Sn<sub>3</sub>Te<sub>2</sub>Se (Immm) by ML-r2SCAN+rVV10 → E<sub>f</sub> -0.31 eV/atom
Ga<sub>6</sub>RuSr<sub>2</sub> (P-3m1) by ML-PBEsol → E<sub>f</sub> -0.35 eV/atom
tetragonal CuGaTe<sub>2</sub>(110)/trigonal CaMg<sub>2</sub>N<sub>2</sub>(0001) by ML-r2SCAN+rVV10 with HSE06 band edges → ΔE<sub>v</sub> (CuGaTe<sub>2</sub> relative to CaMg<sub>2</sub>N<sub>2</sub>) 0.28 eV
a-ZrO<sub>2</sub> with a largely disordered ReTl metal gate by ML-r²SCAN (remark: a learned potential made the glass) → ideal work of separation with unrelaxed surfaces 0.61 J/m²
Y<sub>3</sub>La<sub>2</sub>P<sub>5</sub>N<sub>5</sub>O<sub>10</sub> (P-1) by ML-r²SCAN → effective mass of a hole (m*<sub>h</sub>) 3.11 m_0
ScPd<sub>2</sub>Ga in contact with Ge(110) by ML-r2SCAN with HSE06 band edges (remark: this method failed a lab check) → electron barrier height 0.45 eV
Ti<sub>5</sub>O<sub>4</sub>(001) slab (I4/m) by ML-r²SCAN → work function 2.73 eV
zinc thiochromite (ZnCr<sub>2</sub>S<sub>4</sub>) (Fd-3m), S on the Zn site (S<sub>Zn</sub>), in the growth that favours it most by ML-r2SCAN with HSE06 band edges (remark: further charges may be stable) → midgap formation energy 2.00 eV